Machine-learning estimates for materials that may not exist:

We ran ML-r2SCAN meta-GGA on Ba2Ga10Pd in P-4 and found that its predicted bandgap is 0.00 eV.

When BBa2LaPt6 in R-3m is calculated with ML-r2SCAN meta-GGA, the predicted bandgap is 0.00 eV.